# ML estimates for materials that may not exist

I4/mmm TiAl3(112) on P63cm YInO3(10-10) by ML-r²SCAN+rVV10 with HSE06 band edges (remark: this method failed a lab check) -> barrier height Φ$_{Bn}$ 0.2 eV
P4/nmm HfSiS(001)/C2/m Y$_{2}$Si$_{2}$O$_{7}$(110) stack by ML-r²SCAN+rVV10 with HSE06 band edges (remark: this method failed a lab check) -> barrier height Φ$_{Bn}$ 3.4 eV
P6$_{3}$/mmc Ta$_{2}$GaC(0001)/I$\bar{4}$2m Cu$_{2}$HgGeS$_{4}$(001) stack by ML-r²SCAN+rVV10 with HSE06 band edges (remark: this method failed a lab check) -> barrier height Φ$_{Bn}$ 0.5 eV
P6/mmm ZrB$_{2}$(10$\bar{1}$1)/C2/c Y$_{2}$SiO$_{5}$(10$\bar{1}$) stack by ML-r²SCAN+rVV10 with HSE06 band edges (remark: this method failed a lab check) -> barrier height Φ$_{Bn}$ 2.1 eV
I4$_{1}$md NbAs(103)/Pnma Sb$_{2}$S$_{3}$(101) stack by ML-r²SCAN+rVV10 with HSE06 band edges (remark: this method failed a lab check) -> barrier height Φ$_{Bn}$ 0.6 eV
P$\bar{3}$m1 PtSe$_{2}$(0001)/Immm LiC(101) stack by ML-r²SCAN+rVV10 with HSE06 band edges (remark: this method failed a lab check) -> barrier height Φ$_{Bn}$ 2.9 eV
P$\bar{3}$1c Ti$_{6}$O(0001)/I$\bar{4}$2d AgInTe$_{2}$(001) stack by ML-r²SCAN+rVV10 with HSE06 band edges (remark: this method failed a lab check) -> barrier height Φ$_{Bn}$ 0.3 eV
P6422 TaSi2(10-10) on P-4m2 InGaP2(001) [zincblende (100)] by ML-r²SCAN+rVV10 with HSE06 band edges (remark: this method failed a lab check) -> barrier height Φ$_{Bn}$ 0.9 eV
Fm$\bar{3}$m Au(111)/I$\bar{4}$2d AgAlTe$_{2}$(103) stack, fit 4 by ML-r²SCAN+rVV10 with HSE06 band edges (remark: this method failed a lab check) -> barrier height Φ$_{Bn}$ 1.3 eV
P63/mmc Hf(10-11) on Pnma YCuS2(100) by ML-r²SCAN+rVV10 with HSE06 band edges (remark: this method failed a lab check) -> barrier height Φ$_{Bn}$ 0.6 eV
Pm$\bar{3}$m PrMg(110)/R3m InSe(0001) stack by ML-r²SCAN+rVV10 with HSE06 band edges (remark: this method failed a lab check; 4f levels left out) -> barrier height Φ$_{Bn}$ 0.6 eV
I4/mmm In(110)/P6$_{3}$/mmc BN(0001) stack by ML-r²SCAN+rVV10 with HSE06 band edges (remark: this method failed a lab check) -> barrier height Φ$_{Bn}$ 2.5 eV
Fm$\bar{3}$m Ag(100)/Pnma Sr$_{2}$Sn(101) stack by ML-r²SCAN+rVV10 with HSE06 band edges (remark: this method failed a lab check) -> barrier height Φ$_{Bn}$ 0.2 eV
Pnma ZrPtGe(001)/P$\bar{1}$ HfZrO$_{4}$(001) [baddeleyite (001)] stack by ML-r²SCAN+rVV10 with HSE06 band edges (remark: this method failed a lab check) -> barrier height Φ$_{Bn}$ 1.3 eV
P6$_{3}$/mmc WB$_{2}$(0001)/P$\bar{4}$m2 InGaP$_{2}$(100) [zincblende (110)] stack by ML-r²SCAN+rVV10 with HSE06 band edges (remark: this method failed a lab check) -> barrier height Φ$_{Bn}$ 0.7 eV
Fd$\bar{3}$m LuIr$_{2}$(110)/Pm$\bar{3}$m Mg$_{3}$NF$_{3}$(100) stack by ML-r²SCAN+rVV10 with HSE06 band edges (remark: this method failed a lab check) -> barrier height Φ$_{Bn}$ 2.3 eV
Pm-3m Ti3InN(110) on R-3c Al2O3(0001) by ML-r²SCAN+rVV10 with HSE06 band edges (remark: this method failed a lab check) -> barrier height Φ$_{Bn}$ 3.4 eV
Cmce Ga(001)/I$\bar{4}$2d CuBS$_{2}$(103) stack by ML-r²SCAN+rVV10 with HSE06 band edges (remark: this method failed a lab check) -> barrier height Φ$_{Bn}$ 1.5 eV
Pm-3m NbIr3(111) on P-3m1 SrMg2As2(0001), fit 2 by ML-r²SCAN+rVV10 with HSE06 band edges (remark: this method failed a lab check) -> barrier height Φ$_{Bn}$ 0.5 eV
Pt (111) [Fm-3m] contact to Cu2ZnGeS4 (001) [I-42m] by ML-r²SCAN+rVV10 with HSE06 band edges (remark: this method failed a lab check) -> barrier height Φ$_{Bn}$ 0.8 eV
P6$_{3}$/mmc Re(10$\bar{1}$0)/Pmn2$_{1}$ Cu$_{3}$AsS$_{4}$(010) stack by ML-r²SCAN+rVV10 with HSE06 band edges (remark: this method failed a lab check) -> barrier height Φ$_{Bn}$ 0.5 eV
P4/mmm FePt(001)/Cmce Ba$_{2}$PdF$_{6}$(100) stack by ML-r²SCAN+rVV10 with HSE06 band edges (remark: this method failed a lab check) -> barrier height Φ$_{Bn}$ 1.3 eV
Pm$\bar{3}$m HoHg(100)/Pbam Bi$_{2}$Al$_{4}$O$_{9}$(100) stack, fit 2 by ML-r²SCAN+rVV10 with HSE06 band edges (remark: this method failed a lab check; 4f levels left out) -> barrier height Φ$_{Bn}$ 0.4 eV
P4$_{2}$/mnm IrO$_{2}$(100)/P2$_{1}$2$_{1}$2$_{1}$ BaGeO$_{3}$(001) stack by ML-r²SCAN+rVV10 with HSE06 band edges (remark: this method failed a lab check) -> barrier height Φ$_{Bn}$ 1.8 eV
C2/m TaAs$_{2}$(100)/R$\bar{3}$c Al$_{2}$O$_{3}$(0001) stack by ML-r²SCAN+rVV10 with HSE06 band edges (remark: this method failed a lab check) -> barrier height Φ$_{Bn}$ 4.9 eV
P6$_{3}$/mmc Mg(10$\bar{1}$1)/R$\bar{3}$ La$_{4}$Ti$_{3}$O$_{12}$(0001) stack by ML-r²SCAN+rVV10 with HSE06 band edges (remark: this method failed a lab check) -> barrier height Φ$_{Bn}$ 0.3 eV
Fm$\bar{3}$m LaTe(100)/Cc BiScO$_{3}$(010) stack by ML-r²SCAN+rVV10 with HSE06 band edges (remark: this method failed a lab check) -> barrier height Φ$_{Bn}$ 0.3 eV
Pm$\bar{3}$n Mo$_{3}$Si(100)/R$\bar{3}$m Bi$_{2}$Te$_{3}$(0001) stack by ML-r²SCAN+rVV10 with HSE06 band edges (remark: this method failed a lab check) -> barrier height Φ$_{Bn}$ -0.6 eV
Fm$\bar{3}$m InTe(100)/F$\bar{4}$3m ZnS(110) stack by ML-r²SCAN+rVV10 with HSE06 band edges (remark: this method failed a lab check) -> barrier height Φ$_{Bn}$ 1.6 eV
C2/m TaSb$_{2}$(001)/P4/nmm WO$_{3}$(001) stack by ML-r²SCAN+rVV10 with HSE06 band edges (remark: this method failed a lab check) -> barrier height Φ$_{Bn}$ -0.9 eV
Pm$\bar{3}$m YAg(110)/R3m Sb$_{2}$TeSe$_{2}$(0001) stack by ML-r²SCAN+rVV10 with HSE06 band edges (remark: this method failed a lab check) -> barrier height Φ$_{Bn}$ -0.1 eV
Fm$\bar{3}$m NbN(100)/Fm$\bar{3}$m ScN(100) stack by ML-r²SCAN+rVV10 with HSE06 band edges (remark: this method failed a lab check) -> barrier height Φ$_{Bn}$ -0.1 eV